{"compound": "ordered Sr2In0.5Ga0.5", "space_group": "P-1", "method": "ML-r2SCAN", "shear modulus [GPa]": 11.7}